Estimates, from a fitted model

For each compound: ML-estimated lattice thermal conductivity κ_L [W/(m K)]; ML-estimated shear modulus [GPa]; ML-estimated melting point [K]; ML-estimated bulk modulus B [GPa]
Ca0.7Sr0.3Co1.9As2, 4.44, 42.4, 1384, 63
lithium pertechnetate (LiTcO4), 2.04, 16.2, 721, 28.4
MgSiSb2, 8.3, 21.9, 955, 51
Cu2Ga0.28Ge0.72Br3 (Imm2), 1.00, 12.2, 664, 27.0
bismuth monosulfide (BiS), 0.72, 18.1, 959, 40.1
Co23C6 (Fm-3m), 5.8, 76, 1393, 225
ErNiO, 7.0, 61, 1944, 142
OsGe0.22Sb2Te0.78, 1.53, 44.4, 1328, 86
La3Se8, 1.42, 28.5, 1423, 50.0
InZn3Sb3, 2.14, 26.6, 853, 49.4
YbCd2Bi2, 1.64, 17.4, 878, 43.5
Ca8.56Ni5.44As7, 3.56, 33.7, 1445, 65
FeP2Te, 10.8, 67, 1246, 86
Mg3Sb1.5Bi0.4753Cr0.0147Te0.01, 0.77, 14.9, 1203, 42.1
GeTe3Pb (R-3), 0.55, 11.7, 809, 27.7
NaDyZnSeS2, 2.12, 23.9, 1397, 43.0